Machine-learning estimates for possibly hypothetical materials (not first-principles results).

When CaCd2Se3(150) surface (Imm2, orthorhombic) (from the bulk band edges) is calculated with ML-HSE06 hybrid DFT, the IP is 6.30 eV.